Rough figures, taken from calculations and perturbed at random.

This section concerns the Nᵢ–Nᵢ complex in monoclinic HfO₂, whose transition level (4+/2+) above E_v in approximate PBE0 is about 1.47 eV.
Entry for Ca on Al's site next to Mg on Al's site in alpha-Al2O3 (R-3c) (remark: the host may rearrange around Ca_Al–Mg_Al(+1)): approximate HSE06 donor level (1+/0) above E_v = 0.94 eV.
As for Ca_Al in wurtzite AlN (#186), the donor level (1+/0) above E_v with approximate PBE0 comes out at about 0.55 eV.
If approximate r²SCAN is used for the Mg_Hf–La_Hf complex in monoclinic HfO₂ (remark: the host may rearrange around La_Hf–Mg_Hf(0); the host may rearrange around La_Hf–Mg_Hf(-1)), the resulting acceptor level (0/1-) above E_v is about -0.2 eV.
The table lists the approximate HSE06 acceptor level (0/1-) above E_v for Al on Si's site next to Pt on Si's site in diamond cubic Si (Fd-3m) as about 0.52 eV.
